BaBi₂Ga₂O₇ (R32) by ML-DFT-r2SCAN → elastic constant (C11) 96 GPa
LaPtAl₉ (Cm) by ML-DFT-r2SCAN → elastic constant (C11) 144 GPa
LaZnSiSb (Cmm2) by ML-r2SCAN+rVV10 → elastic constant (C11) 122 GPa
Mg3FeSe4 (Pmn21) by ML-r2SCAN+rVV10 → elastic constant (C11) 76 GPa
Nb₄N₃ (R3̄m) by ML-DFT-r2SCAN → elastic constant (C11) 518 GPa
TaTi7Si3Ru (I4/mcm) by ML-DFT-r2SCAN → elastic constant (C11) 269 GPa
Sc₅Sn₂Sb₂ (Cmce) by ML-DFT-r2SCAN → elastic constant (C11) 138 GPa
Ca₃Ga₄Al₇ (C2/m) by ML-DFT-r2SCAN → elastic constant (C11) 118 GPa
Cu₄O(VO₄)₂ (Pnma) by ML-DFT-r2SCAN → elastic constant (C11) 140 GPa
Sr₂PbV₂O₈ (R3m) by ML-DFT-r2SCAN → elastic constant (C11) 125 GPa
Al2Zn4SbPdRh3 (P-62m) by ML-DFT-r2SCAN → elastic constant (C11) 240 GPa
Ta₁₂Ti₃BeB₂ (P3m1) by ML-DFT-r2SCAN → elastic constant (C11) 307 GPa